compound & space group & theory & ΔH$_{f}$ [eV per atom] \\
\hline
tetragonal PdMn$_{4}$Hf$_{5}$ & P4/mmm, no. 123 & ML-revTPSS & -0.26 \\
rhombohedral Bi$_{5}$Y$_{3}$SrSe$_{9}$S$_{4}$ & R3m, no. 160 & ML-r2SCAN+rVV10 & -1.23 \\